Ti$_{70}$Al$_{25}$B$_5$ amorphous alloy by ML-r2SCAN (remark: a learned potential made the glass) -> mass density ρ$_m$ 4.12 g/cm^3